Calculated results with some random noise added

Interstitial H next to interstitial H in baddeleyite (ZrO2) was studied in approximate HSE06, where its binding energy (positive if they attract) (Fermi level at the host's own trapped hole's level) equals -0.13 eV. Within approximate HSE06, a nearest-neighbor pair of a copper interstitial and an In_Hf substitution in m-HfO2 is found to have a binding energy (positive if they attract) (In_Hf(-1) + Cu_i(+1) → In_Hf–Cu_i(0)) of 0.49 eV. Within approximate HSE06, Ti on Hf's site next to a vacancy of Si in hafnon, HfSiO4 (remark: the host may rearrange around Ti_Hf–v_Si(-5); Ti_Hf–v_Si(-5) may not be converged; Ti_Hf–v_Si can rearrange into a lower defect; v_Si(-4) may not be converged; v_Si can rearrange into a lower defect) is found to have a binding energy for E_F pinned at the conduction band's bottom of -2.06 eV. A Si_Ga substitution beside C at an As site in zinc-blende GaAs [F-43m] was studied in approximate HSE06, where its energy released by the reaction C_As(-1) + Si_Ga(+1) → C_As–Si_Ga(0) equals 0.35 eV. Within approximate HSE06, La substituting for Zr directly beside La substituting for Zr in HfZrO4 [Pc] (an ordered alloy) (remark: La_Zr–La_Zr(0) has rearranged away from the named sites; the host may rearrange around La_Zr–La_Zr(0)) is found to have a binding energy, neutral complex from neutral partners of 1.2 eV. Within approximate HSE06, a complex of one Mg atom in place of a host Zn atom and substitutional Na on the Zn site at nearest-neighbour separation in wurtzite ZnO (remark: a level of Na_Zn may be missing) is found to have a binding energy (positive if they attract) (Mg_Zn(0) + Na_Zn(-1) → Mg_Zn–Na_Zn(-1)) of -0.31 eV. Within approximate HSE06, boron on the carbon site next to beryllium in place of one silicon atom in 4H-SiC (remark: B_C–Be_Si(+2) can rearrange into a lower defect; B_C–Be_Si(+2) has rearranged away from the named sites; B_C–Be_Si can rearrange into a lower defect) is found to have an association energy for B_C(+1) + Be_Si(0) + h⁺ → B_C–Be_Si(+2) of 2.58 eV. Within approximate HSE06, an empty N lattice site and a single O atom replacing N side by side in wurtzite AlN is found to have a binding energy (positive if they attract) (O_N(-1) + v_N(-1) → O_N–v_N(-2)) of 1.84 eV. Within approximate HSE06, the nearest-neighbour pair of the H interstitial and N at a site normally held by O in cuprite Cu2O is found to have a binding energy evaluated at mid-gap of 1.48 eV. Within approximate HSE06, Al on Sc's site next to interstitial H in bixbyite Sc2O3 is found to have a defect-pair binding energy for Al_Sc(0) + H_i(+1) → Al_Sc–H_i(+1) of 0.05 eV. Within approximate HSE06, the 1NN complex of substitutional Sb on the Si site with Sn occupying one Si site in silicon is found to have a binding energy (positive if they attract) (between neutral defects) of 0.2 eV. Interstitial H next to interstitial H in diamond-cubic Ge [Fd-3m] was studied in approximate HSE06, where its energy released by the reaction H_i(-1) + H_i(+1) → H_i–H_i(0) equals 2.26 eV.